Calculated results with some random noise added

Calculations on the B_Si-B_Si pair in β-Si3N4 (P63/m) with approximate HSE06 (remark: the host may rearrange around B_Si–B_Si(0)) yield a transition level above valence band (0/-1) of 1.32 eV.

Calculations on carbon on the oxygen site paired with an extra, interstitial lithium atom in monoclinic Ga2O3 with approximate HSE06 (remark: the host may rearrange around C_O–Li_i(+3)) yield a transition level above valence band (+3/+1) of 1.77 eV.

Calculations on the nearest-neighbour pair of the Sc_Hf substitutional defect and Ti at a site normally held by Hf in ferroelectric orthorhombic HfO2 with approximate HSE06 (remark: the host may rearrange around Sc_Hf–Ti_Hf(+1); the host may rearrange around Sc_Hf–Ti_Hf(+2)) yield a +2/+1 ionization level above the VBM of 0.49 eV.

With approximate HSE06, we obtain for Ga at a site normally held by Si in the first coordination shell of a single S atom replacing C in 4H-SiC (remark: at or just beyond a band edge in HSE06) a 0/-1 level relative to the VBM of 2.75 eV.

Calculations on a nearest-neighbor pair of a vacancy on the O site and Ge in place of one Al atom in α-Al2O3 with approximate HSE06 (remark: Ge_Al–v_O can rearrange into a lower defect) yield a transition level for -1/-2 relative to the VBM of 6.56 eV.

With approximate HSE06, we obtain for a vacancy of O next to a vacancy of Ti in anatase TiO2 (remark: the host may rearrange around v_O–v_Ti(+2); a lower state of v_O–v_Ti(+2) may be missing; the host may rearrange around v_O–v_Ti(+1)) a +2/+1 level, VBM-referenced of 0.89 eV.

With approximate HSE06, we obtain for a nearest-neighbor pair of a Si_As substitution and Be at a Ga site in zinc-blende GaAs (F-43m) a ε(-1/-2) referenced to the valence band edge of 0.26 eV.

Calculations on arsenic replacing a tellurium atom in zinc-blende CdTe with approximate HSE06 (remark: the host may rearrange around As_Te(+1)) yield a transition level above valence band (+1/-1) of 0.4 eV.

Calculations on arsenic at a carbon site next to a S_C substitution in C (Fd-3m) with approximate HSE06 (remark: As_C–S_C(+3) may not be converged) yield a transition level above valence band (+3/+2) of 0.42 eV.

With approximate HSE06, we obtain for N occupying one S site adjacent to the N-on-S substitution in bulk 2H-WS2 (remark: N_S–N_S(-1) has its parts in two layers; N_S–N_S(-2) has its parts in two layers) a ε(-1/-2) referenced to the valence band edge of 0.11 eV.

Calculations on a nearest-neighbor pair of a missing O atom and N at an O site in zircon, ZrSiO4 with approximate HSE06 yield a ε(+3/+2) above the valence band maximum of 1.05 eV.

Calculations on the Ga_Si-N_O pair in α-quartz SiO2 (P3221) with approximate HSE06 yield a transition level for -1/-2 relative to the VBM of 6.03 eV.